# Estimates from a network trained on simulations for materials that may not exist (not first-principles results)

P63/mmc Mo2GaC(0001) on Pnma SrSnO3(001) was studied in ML-r2SCAN+rVV10 with HSE06 band edges (remark: this method failed a lab check), where its hole barrier equals 3.61 eV.

a GaSb₀.₅As₀.₅/Zn₀.₃₇₅Cd₀.₁₈₇₅Mg₀.₄₃₇₅Se heterostructure on a (001) InP substrate was studied in ML-HSE06 + spin-orbit coupling, where its estimated first layer's gap equals 0.74 eV.

Within ML-r²SCAN, the (101) face of Mn₇Cu₉ (I4/mmm) is found to have a tensile surface stress averaged over directions of 1.15 N/m.

F₂Pd₂In₃ (C2/m) was studied in ML-r²SCAN, where its elastic constant (C66) equals 28.0 GPa.